Estimates only: a machine-learned model predicted what each named method would give, and no value below is a calculation or measurement. Some random noise has been added.

The interfacial work of separation that estimated r2SCAN+rVV10 assigns to AgMg(110)/rutile-type IrO2(100) with H at 1/3 monolayer coverage between film and substrate (remark: this method has passed no lab check, and failed one on pairs that react) is 3.31 J/m2.
[estimated HSE06] The binding energy (cost of moving the two defects far apart, all species neutral) for the nearest-neighbour configuration of one Ba atom in place of a host Si atom and the As-on-Si substitution in silicon is 1.97 eV.
For a defect pair in SiGe (F-43m) with Cd substituting for Ge next to As occupying one Ge site (remark: all defects neutral), the defect-pair binding energy expected from estimated HSE06 is 1.4 eV.
System: Co on the Y sublattice and N substituting for O in adjacent positions in the bixbyite Y2O3 lattice; functional: estimated HSE06; binding energy (energy released when two neutral defects form a neutral pair): about 0.81 eV.
As for Mn at a site normally held by Zr with interstitial B as its nearest neighbour in zircon, ZrSiO4, the binding energy (separated minus paired, all defects neutral) with estimated HSE06 comes out at about 7.19 eV.
